Crystal & Space group & System & Method & Result \\
\hline
Mg2BeCdIn2S7 & Pna21 & - & ML-r2SCAN & estimated dE_g/d ln V -2.84 eV \\
KY3SiS7 & P63 & - & ML-r²SCAN shifted to the HSE06 gap & index of refraction at 589 nm 2.52 \\
Ba6V11Ga2O26 & P-3m1 & - & ML-r²SCAN+U & electron effective mass m_n* (density of states) 7.5 m0 \\
Ba2Mg5Re4 & Fmmm & - & ML-r2SCAN & single-crystal elastic constant C13 33 GPa \\
TlNbO3 & R3m & - & ML-r2SCAN & atomic volume 14.2 Å³ per atom \\
Rb2FeH5 & Pnma & calculated at 300 K & ML-r²SCAN+U & Γ_4ph as a percentage of Γ_total for heat-carrying phonons 12.0 \\
SrSm2S4 & Pnma & calculated at 300 K & ML-r²SCAN+rVV10 & ω at 90% κ_ph accumulation 112 cm^-1 \\
SmRu2Si2 & I4/mmm & - & ML-r2SCAN & unscreened Drude ħω_p 4.63 eV \\
Zr2PdAu5 & Pbam & - & ML-r2SCAN & dielectric loss factor ε″ at 633 nm wavelength 18.4 \\
GdYIn2Se4 & P2/m & - & ML-r²SCAN and r²SCAN+rVV10 & wavenumber of the highest-lying longitudinal polar phonon 211 cm^-1 \\
Hf2PdCl12 & P-421m & - & ML-r2SCAN & r2SCAN E_g w/o SOC 1.40 eV \\
hexagonal gallium nitride (10-10)/zinc silicon phosphide (100) [I-42d] & - & - & ML-r²SCAN+rVV10 & shortest interatomic distance across the interface 1.74 angstrom \\